# ML estimates (not simulated directly)

| Formula | Space group | System | Theory | Remark | Result |
|---|---|---|---|---|---|
| MgZnO2 | P3m1, #156 | Al atom occupying a Zn lattice site, at the defect's most favorable μ limit | ML-r²SCAN with HSE06 band edges | further charges may be stable | formation energy with Fermi level in mid gap -0.84 eV |
| monoclinic CuAl (10-1)/body-centered cubic W (110) | - | - | ML-r²SCAN+rVV10 | this method failed a lab check | work of separation 4.00 J/m² |
| Fm-3m NiO(100) on F-43m TaRuSb(110) | - | - | ML-r²SCAN+rVV10 | this method failed a lab check | work of separation 1.96 J/m² |
| Ca3MgAg | Pmma, #51 | - | ML-r2SCAN | - | plasma frequency 3.86 eV |
| Sn | I41/amd, #141 | Ca at infinite dilution | ML-r2SCAN | - | heat of solution from its element -1.11 eV |
| a-B-La-Zr-O (cation ratio B:La:Zr = 45:40:15) | - | - | ML-r2SCAN | a learned potential made the glass | static dielectric constant 15.8 |
| a-Sc-Si-O (cation ratio Sc:Si = 70:30) | - | - | ML-r2SCAN | a learned potential made the glass | predicted gap with tail states 4.23 eV |
| NaNbO3/YSc0.5Lu0.5O3 on BaZr0.25Ti0.75O3(001) | - | - | an ML model of a dielectric-dependent hybrid with spin–orbit coupling | this method failed a lab check | electron barrier from the first layer into the second 3.60 eV |
| a-HfSiO4 with a Mn3Ta overlayer | - | - | ML-r2SCAN | a learned potential made the glass | unrelaxed work of separation 1.96 J/m² |
| PdNi7 | Pbam, #55 | - | ML-PBEsol | - | phonon-limited resistivity at 300 K 2.69 μΩ cm |
| TcPt4N5 | I4/m | - | ML-PBEsol | - | shear modulus 97 GPa |
| PdSiSe3 | C2/m | interstitial H | an ML model of the study of a defect (r²SCAN+rVV10, against HSE06's band edges) | further charges may be stable | defect's formation energy in mid-gap, under the growth that favours it 1.26 eV |
| YZn7Ga4Rh6 | P4/mmm, #123 | - | ML-r2SCAN | - | shear modulus 65 GPa |
| P4O6S4 | I-4c2, #120 | Li atom occupying a S lattice site | ML-DD-RSH-CAM | further charges may be stable | transition level above valence band (0/-1) 3.99 eV |
| cubic ZrIr3 (110)/hexagonal BeO (10-10), lattice match 3 | - | - | ML-r²SCAN+rVV10 with HSE06 band edges | this method failed a lab check | electron barrier 5.04 eV |
| W2FeB2 | Immm, #71 | (112) slab | ML-r2SCAN | - | work function 4.88 eV |
| TmMgAgAs2 | P3m1, #156 | - | ML-r²SCAN+rVV10 | - | formation energy -0.93 eV/atom |
| Ba2InO3Cl | P4/nmm, #129 | temperature: 300 | ML-r2SCAN | - | mean lattice thermal conductivity with one isotope of each element at 300 K by the Boltzmann equation in r2SCAN 1.92 W/(m K) |
| ZnAlON | Pmc21, #26 | Si atom occupying an Al lattice site | ML-HSE06 | further charges may be stable | transition level above valence band (+1/0) 3.44 eV |
| Fr4Fe7BCl28 | P-6 | - | ML-r²SCAN+U+rVV10 | - | predicted band gap 2.00 eV |
| SrCoHf2N4 | Cmcm, #63 | - | ML-r2SCAN | - | bulk modulus 182 GPa |
| cubic BaF2 (111) on a trirutile-type Bi2MgO6 (110) substrate | - | - | ML-r²SCAN+rVV10 with HSE06 band edges | - | valence offset (film less substrate) -1.60 eV |
| trigonal Mg3Nb6O11 (11-20) on a cubic CdS (110) substrate | - | - | ML-r²SCAN+rVV10 with HSE06 band edges | - | valence offset (film less substrate) 1.70 eV |
| Ni3Co2 | P-1, #2 | (100) slab | ML-r2SCAN | - | work function 4.83 eV |